# Machine-learning estimates for known or invented materials

When P$_{26}$H$_{36}$Cd$_2$N$_2$Tl$_6$ (space group P$\bar{1}$) is calculated with ML-r2SCAN+rVV10, the mean sound velocity v$_m$ is 1.57 km/s.
We ran ML-r2SCAN+U on double perovskite IrCoLa$_2$O$_6$ and found that its mean sound velocity v$_m$ is 2.74 km/s.